Estimated by a model fitted to DFT

We ran ML-predicted HSE06 on the manganese–silicon complex (Mn_i–Si_Al) in alpha-alumina (remark: shallow levels aren't counted) and found that its ε(3-/2-) − E_v is 7.95 eV.